Estimates, from a fitted model

Columns: ML-estimated band gap energy [eV]; ML-estimated enthalpy of formation ΔH_f [eV/atom]
Al0.63C0.37N: 4.92 -0.9
Gd0.6Lu0.4Al3Pb2O8: 4.25 -2.8
Ca10As6SeO24: 4.22 -2.6
Cs0.01K0.99I: 6.06 -1.7
SmZnNO: 2.64 -2.0
Ca3W0.2Os0.8O6: 0.91 -2.7
Cr1.99P0.01O3 [R-3c, rhombohedral]: 3.32 -2.4
Sb2S0.1Se2.9: 1.16 -0.26
Mg4GeCO7: 5.91 -2.6
EuSr3Zn4O12: 2.40 -2.1
Cs5BiP3.3Sb0.7Se12: 1.72 -0.76
Mg4BeSe5 [I-4, tetragonal]: 4.25 -1.4
InTiO3: 2.38 -2.6
Cs2SrTa2O7: 3.84 -3.0
CsTi0.25W1.75O6: 3.30 -2.4
KGaS2O8: 6.62 -1.9
RhHO2: 2.05 -1.0
Cs4SmBr6: 4.79 -2.1
KSb7As2Se9S6: 1.42 -0.31
thallic sulfide: 1.67 -0.24
CsZr0.26W1.74O6: 3.44 -2.4
Ba0.9Sr0.1HCl: 4.54 -1.9
AsP0.8Sn0.2Ru: 0.68 -0.45
Sr(InSe2)2: 2.38 -1.1
YAlAg2S4: 2.37 -1.2
AuSI: 1.76 0.01
BeSe0.1S0.9: 4.18 -1.2
BSc0.28Cr0.72O3: 3.53 -2.7
K4Cu4I10O: 1.59 -0.9
La0.98Sm0.02CoSO: 0.99 -2.2
In0.07Ga0.93P: 2.24 -0.50
La2EuSe4: 1.44 -2.3